YCuOSe$_{2}$ [C2/m, No. 12] by ML-r²SCAN (remark: without LO-TO splitting) -> ω$_{max}$(Γ) 507 cm^-1
Ba2TmGa3Se10 [R-3m, No. 166] by ML-r²SCAN (remark: without LO-TO splitting) -> ω$_{max}$(Γ) 294 cm^-1
HfRhSb [F$\bar{4}$3m, No. 216] by ML-r²SCAN (remark: without LO-TO splitting) -> ω$_{max}$(Γ) 197 cm^-1
NaLi7Ru7Se [Immm] by ML-r²SCAN (remark: without LO-TO splitting) -> ω$_{max}$(Γ) 497 cm^-1
Cs2CrS4 [Pnma] by ML-r²SCAN (remark: without LO-TO splitting) -> ω$_{max}$(Γ) 531 cm^-1
Y$_{3}$Mn$_{2}$Si$_{10}$Ir$_{6}$Pt$_{4}$ [I4/mmm, No. 139] by ML-r²SCAN (remark: without LO-TO splitting) -> ω$_{max}$(Γ) 480 cm^-1
Nb5Ge3 [P63/mcm] by ML-r²SCAN (remark: without LO-TO splitting) -> ω$_{max}$(Γ) 312 cm^-1
CuNbO$_{4}$ [Pbcm, No. 57] by ML-r²SCAN (remark: without LO-TO splitting) -> ω$_{max}$(Γ) 859 cm^-1